Neural-network predictions for known or invented materials (not calculations)

Formula	Theory	Areal energy density of the interface [J/m^2]
Lu5Si3 on top of Ga2AsSb(001)	ML-DFT (r2SCAN)	-0.37